## amorphous Si90C6N4 at 2.272 g/cm³
ML-r2SCAN+rVV10 results
remark: a learned potential made the glass
energy of formation ΔEf: 0.22 eV per atom

## amorphous B28Co59Fe13
ML-r²SCAN results
remark: a learned potential made the glass
energy of formation ΔEf: -0.01 eV per atom